Estimates for ideal, clean interfaces

Within estimated r2SCAN+rVV10, an IrGe (001) (Pnma)/NbP (101) (I41md) junction is found to have a work per unit area to separate the interface into two free surfaces of 3 J/m^2. a Ni3Sn4 (001) (C2/m)/ZrCoBi (100) (F-43m) junction was studied in estimated r2SCAN+rVV10 (remark: this method failed a lab check: work of separation), where its work per unit area to separate the interface into two free surfaces equals 2.2 J/m^2. Within estimated r2SCAN+rVV10, a ZrRh3 (100) (Pm-3m)/NbGa3 (101) (I4/mmm) junction is found to have a work per unit area to separate the interface into two free surfaces of 4.2 J/m^2. a W2B (001) (I4/mcm)/Mo2B (101) (I4/mcm) junction was studied in estimated r2SCAN+rVV10, where its work per unit area to separate the interface into two free surfaces equals 6.1 J/m^2. a ZrIr3 (100) (Pm-3m)/La2O3 (0001) (P-3m1) junction was studied in estimated r2SCAN+rVV10 (remark: this method failed a lab check: work of separation), where its work per unit area to separate the interface into two free surfaces equals 1.7 J/m^2. a Cr2AlC (0001) (P63/mmc)/CsCuO (110) (Cmcm) junction was studied in estimated r2SCAN+rVV10 (remark: this method failed a lab check: work of separation), where its work per unit area to separate the interface into two free surfaces equals 0.7 J/m^2. Within estimated r2SCAN+rVV10, a CaS (100) (Fm-3m)/Ba2OTe (001) (P4/nmm) junction is found to have a work per unit area to separate the interface into two free surfaces of 0.3 J/m^2. Within estimated r2SCAN+rVV10, a Fe (110) (Im-3m)/MnO2 (110) (P42/mnm) junction (remark: this method failed a lab check: work of separation) is found to have a work per unit area to separate the interface into two free surfaces of 2.3 J/m^2.